compound; symmetry; theory; remark; result
KSrSb; Pnma; ML-r²SCAN; -; r2SCAN high-frequency relative permittivity 5.99
non-crystalline Hf-Co-Zr (34 at.% Co and 27 at.% Zr, balance Hf); -; ML-r²SCAN; a learned potential made the glass; mass per unit volume 10.65 g cm⁻³
bilayer InOBr; -; ML-r2SCAN+rVV10; this method failed a lab check; work of adhesion (Wad) 0.214 J/m²
Ho2RuSn2; C2/m; ML-r²SCAN; 4f levels left out; estimated band gap 0.00 eV
trigonal SiO2(10-10)/YOF(0001) junction, lattice match 2; -; ML-r2SCAN+rVV10; this method failed a lab check; ideal work of separation (W_sep) 1.83 J/m²
BaB4O6H2; P2_1/c; ML-r²SCAN; -; estimated band gap 6.00 eV
Al0.4375Ga0.5625As/AlP0.6875Sb0.3125 interface, pseudomorphic on GaP0.625Sb0.375(001); -; ML-HSE06 with spin–orbit coupling; this method failed a lab check; valence band offset (Al0.4375Ga0.5625As relative to AlP0.6875Sb0.3125) -0.02 eV
hexagonal CdS(11-20)/Ge(110); -; ML-r2SCAN+rVV10 with HSE06 band edges; -; valence band offset (CdS relative to Ge) -1.99 eV